Estimated by a model fitted to DFT

formula, functional, remark, work of separation W_sep [J m⁻²]
LaZn5(0001) (P6/mmm)/Mg(0001) (P63/mmc) interface, ML-predicted r2SCAN+rVV10, -, 2.3
Sr3SnO(110) (Pm-3m)/AlF3(01-12) (R-3c) interface, ML-predicted r2SCAN+rVV10, this method failed a lab check: work of separation, 0.61
V3Sb(100) (Pm-3n)/BaO(100) (Fm-3m) interface, ML-predicted r2SCAN+rVV10, this method failed a lab check: work of separation, 1.52
Zr2Ni(211) (I4/mcm)/Bi(01-12) (R-3m) interface, ML-predicted r2SCAN+rVV10, -, 2.48
HfB12(100) (Fm-3m)/Cd2GeAs4(001) (Pnma) interface, ML-predicted r2SCAN+rVV10, this method failed a lab check: work of separation, 1.81
Pm-3m Ti3AlN(111) on Im-3m Na(100), ML-predicted r2SCAN+rVV10, -, 1.08
Bi(0001) (R-3m)/YbIn(111) (Pm-3m) interface, ML-predicted r2SCAN+rVV10, -, 1.06
Immm Nb3B4(101) on I4/m Ga2Te5(100), ML-predicted r2SCAN+rVV10, this method failed a lab check: work of separation, 2.09
Pd7Se4(010) (P21212)/Ag2BaSnS4(010) (I222) interface, ML-predicted r2SCAN+rVV10, this method failed a lab check: work of separation, 1.02
TiTc(100) (Pm-3m)/RuSb2(110) (Pnnm) interface, ML-predicted r2SCAN+rVV10, this method failed a lab check: work of separation, 3.35
film of Cd(0001) on Fe2P-structured Pd2Si(10−11), ML-predicted r2SCAN+rVV10, "this method has passed no lab check, and failed one on pairs that react", 1.95
TiC(100) (Fm-3m)/ScSb(100) (Fm-3m) interface, ML-predicted r2SCAN+rVV10, -, 1.5
film of Pd(001) on zircon-structured HfSiO4(100), ML-predicted r2SCAN+rVV10, this method failed a lab check: a work of adhesion's change between two substrates, 1.08
film of K(110) on anti-CdI2-structured Nb2C(01−12), ML-predicted r2SCAN+rVV10, "this method has passed no lab check, and failed one on pairs that react", 0.83
PrH2(111) (Fm-3m)/W2C(101) (Pbcn) interface, ML-predicted r2SCAN+rVV10, -, 2.93
TiNiSn(100) (F-43m)/CuAlO2(01-12) (R-3m) interface, ML-predicted r2SCAN+rVV10, -, 1.21
TlCl(110) (Pm-3m)/Sr2PdO3(001) (Immm) interface, ML-predicted r2SCAN+rVV10, -, 0.52
Ti5Te4(100) (I4/m)/Bi2O2Se(112) (I4/mmm) interface, ML-predicted r2SCAN+rVV10, this method failed a lab check: work of separation, 0.37
Zr5Al3C(10-10) (P63/mcm)/Cr3C2(001) (Pnma) interface, ML-predicted r2SCAN+rVV10, -, 3.96
Pmc21 InGaN2(010) [wurtzite (10-10)] on P63/mmc K3P(10-10), ML-predicted r2SCAN+rVV10, -, 1.1
film of Zn(0001) on C40-structured TaSi2(11−21), ML-predicted r2SCAN+rVV10, "this method has passed no lab check, and failed one on pairs that react", 2.16
RuAl(100) (Pm-3m)/CdZnTe2(001) (P-4m2) [zincblende (100)] interface, ML-predicted r2SCAN+rVV10, this method failed a lab check: work of separation, 2.84
LaZn(110) (Pm-3m)/CdF2(110) (Fm-3m) interface, ML-predicted r2SCAN+rVV10, this method failed a lab check: work of separation, 2.34
MnPt(001) (P4/mmm)/ZnIn2Te4(001) (I-4) interface, ML-predicted r2SCAN+rVV10, this method failed a lab check: work of separation, 1.82